Estimated by a model fitted to DFT

Within ML-HSE06, the Fe_La-K_i pair in hexagonal La2O3 (P-3m1) is found to have a binding energy of the complex formed via Fe_La(+2) + K_i(+1) → Fe_La–K_i(+3) of 0.2 eV.
An O vacancy beside Ti replacing a Sc atom in cubic Sc2O3 was studied in estimated HSE06, where its energy gain upon Ti_Sc(-1) + v_O(0) → Ti_Sc–v_O(-1) equals 0.36 eV.
Fe on Al's site next to interstitial Fe in sapphire (Al2O3) was studied in ML-HSE06, where its fixed-charge binding energy for Fe_Al(0) + Fe_i(+3) → Fe_Al–Fe_i(+3) equals 0.36 eV.
Within surrogate HSE06, the nearest-neighbour pair of a vacancy on the Sn sublattice and a single C atom replacing Sn in α-SnO is found to have a binding energy (positive if they attract) (C_Sn(+2) + v_Sn(-2) → C_Sn–v_Sn(0)) of 1.54 eV.
F on As's site next to a vacancy of As in zinc-blende GaAs was studied in ML-HSE06, where its reaction energy gain for F_As(0) + v_As(+1) → F_As–v_As(+1) equals 1.25 eV.
Within surrogate HSE06, a complex of a C_O substitution and Si in place of one Ti atom in tetragonal SrTiO3 is found to have a complex binding energy, C_O(-2) + Si_Ti(0) → C_O–Si_Ti(-2) of 0.09 eV.
Within ML-estimated HSE06, a single Be interstitial directly beside a single S atom replacing N in wurtzite GaN is found to have a Fermi-level-dependent binding energy at the valence band's top of -1.13 eV.
Be on the Si sublattice next to the Ge monovacancy in SiGe, ordered as zinc blende (the real alloy is random) was studied in ML-HSE06, where its neutral complex dissociation energy equals 1.14 eV.